At the ML-DFT-r2SCAN level, Al3Nb on Al2O3 (remark: a learned potential made the glass) shows a work of separation with slabs frozen at the interface geometry of 1.51 J m⁻². At the ML-DFT-r2SCAN level, crystalline Ti3ScN4 on ZrO2 (remark: a learned potential made the glass) shows a work of separation with slabs frozen at the interface geometry of 1.98 J m⁻². According to ML-r2SCAN+rVV10 with HSE06 band edges, the ZrN(100)–1L WSi2N4 interface (remark: this method failed a lab check) has a Φ_Bn of -0.05 eV. At the ML-DFT-r2SCAN level, YFeRh (Imma) shows a Drude plasma energy ħΩ_p of 3.62 eV. According to ML-r2SCAN+rVV10, cubic KMgH3(110)/cubic Pt(100) (remark: this method failed a lab check) has an ideal work of separation of 2.76 J m⁻². At the ML model of a dielectric-dependent hybrid+SOC level, β-AlGaO3/β-Ga2O3 on β-Al1.5In0.25Ga0.25O3(−201) (remark: this method failed a lab check) shows a VBM of the first layer relative to the second layer of -0.22 eV. At the ML-RPBE level, YAgSb2 (001) (P4/nmm, tetragonal) shows a RPBE-calculated hydrogen adsorption energy ΔE_H* of 0.14 eV. At the ML-DFT-r2SCAN level, CaY8Co4 (C2/m) shows a Drude plasma energy ħΩ_p of 1.52 eV. At the ML-r2SCAN+rVV10 level, PtH2Br4 (001) (P-1, triclinic) (from the bulk band edges) shows a valence band maximum below the vacuum level of 6.53 eV. At the ML-DFT-HSE06 level, Ba2ZnO2F2 (I-4, tetragonal) shows a predicted electronic band gap of 4.22 eV. According to ML-r2SCAN+rVV10, Pr2Cd3Sb4 (P3m1, trigonal) has a Drude plasma energy ħΩ_p of 1.03 eV. At the ML-r2SCAN+rVV10 with HSE06 band edges level, Fm-3m Pt(111) on Fm-3m PrN(100) (remark: this method failed a lab check; 4f levels left out) shows a Φ_Bn of -0.15 eV. According to ML-r2SCAN+rVV10, amorphous Ge0.5Si0.5OxNy (N/(N+O) = 0.38) (remark: a learned potential made the glass) has a mass density (ρ) of 3.54 g/cm3. At the ML-r2SCAN+rVV10 level, tetragonal Ni3P(100)/hexagonal NbSi2(10-10), coincidence cell 3 (remark: this method failed a lab check) shows an ideal work of separation of 3.89 J m⁻². At the ML-DFT-r2SCAN level, amorphous B28Co46Zn26 (remark: a learned potential made the glass) shows a per-atom formation energy of 0.03 eV per atom. According to an ML model of a learned potential, amorphous Ge36Si7Te31Se26 has a mass density (ρ) of 4.73 g/cm3.